Machine-learning estimates, not calculations

The (Sn_C + N_Si) complex in 4H-silicon carbide (P63mc, hexagonal) was studied in ML-predicted HSE06 (remark: shallow levels aren't counted), where its E(2+/+) - E_VBM equals 0.11 eV.